ML-r2SCAN predicts that BaLaBiS₄ (space group P2₁/m, no. 11) has a mean LO phonon frequency ωLO of 28.4 meV.

ML-r2SCAN gives BaHfSi₃O₉ (space group P6̄c2, no. 188) a mean LO phonon frequency ωLO of 56.6 meV.

ML-r2SCAN+rVV10 and r2SCAN predicts that FrK₂Ag₃P₂ (space group R3̄m, no. 166) has a mean LO phonon frequency ωLO of 18.0 meV.

ML-r2SCAN predicts that ZnTiNb₂O₈ (space group P2, no. 3) has a mean LO phonon frequency ωLO of 80.5 meV.

ML-r2SCAN gives KRb₂Na₃V₆O₁₈ (space group P1, no. 1) a mean LO phonon frequency ωLO of 43.6 meV.

ML-r2SCAN predicts that Ba₆SrGe₂O₈ (space group Cmce, no. 64) has a mean LO phonon frequency ωLO of 38.6 meV.

ML-r2SCAN gives LiCa12Si4O18(SO4)2F (space group R-3m) a mean LO phonon frequency ωLO of 59.5 meV.

ML-r2SCAN gives CaBeBi₂O₅ (space group P2₁/c, no. 14) a mean LO phonon frequency ωLO of 50.7 meV.

ML-r2SCAN+rVV10 and r2SCAN gives selenium(II) bromide (space group Pbca, no. 61) a mean LO phonon frequency ωLO of 12.6 meV.

ML-r2SCAN predicts that pyrochlore lanthanum stannate has a mean LO phonon frequency ωLO of 61.4 meV.

ML-r2SCAN+rVV10 and r2SCAN predicts that Sr14Si7Se15S14 (space group P3m1) has a mean LO phonon frequency ωLO of 24.0 meV.

ML-r2SCAN predicts that Ba4MnFeHfTaO11F (space group P42/mmc) has a mean LO phonon frequency ωLO of 61.1 meV.

ML-r2SCAN predicts that Ag3CrO4F (space group P-43m) has a mean LO phonon frequency ωLO of 29.6 meV.

ML-r2SCAN predicts that Na₁₀IBr₃N₂ (space group P4/nnc, no. 126) has a mean LO phonon frequency ωLO of 24.6 meV.

ML-r2SCAN predicts that CsNO2 (space group Cm) has a mean LO phonon frequency ωLO of 20.9 meV.

ML-r2SCAN gives disodium selenite (space group P3̄, no. 147) a mean LO phonon frequency ωLO of 43.9 meV.

ML-r2SCAN gives CuZnS (space group P2₁/c, no. 14) a mean LO phonon frequency ωLO of 28.1 meV.

ML-r2SCAN gives Ta4Zn2Cu3N3O6 (space group P-1) a mean LO phonon frequency ωLO of 51.0 meV.

ML-r2SCAN gives KSrCr₄O₁₂ (space group C2/m, no. 12) a mean LO phonon frequency ωLO of 41.6 meV.

ML-r2SCAN gives CaSbF₅ (space group Pbcm, no. 57) a mean LO phonon frequency ωLO of 47.0 meV.

ML-r2SCAN gives MgNb₂O₃(VO₄)₂ (space group C2/c, no. 15) a mean LO phonon frequency ωLO of 81.5 meV.

ML-r2SCAN+rVV10 and r2SCAN gives RaSr₃Sb₂O (space group I4mm, no. 107) a mean LO phonon frequency ωLO of 22.6 meV.

ML-r2SCAN predicts that Ag₂Ca₃Ge₃O₁₀ (space group C2/c, no. 15) has a mean LO phonon frequency ωLO of 49.3 meV.

ML-r2SCAN+rVV10 and r2SCAN predicts that ZnInPS (space group R3m, no. 160) has a mean LO phonon frequency ωLO of 37.7 meV.